Surrogate-model predictions for real and hypothetical materials (not simulated directly):

[ML-r2SCAN+rVV10] NiTiTe4 (space group P2/c): quasi-static Q_LSPR (−ε_1/ε_2) at 633 nm = 0.01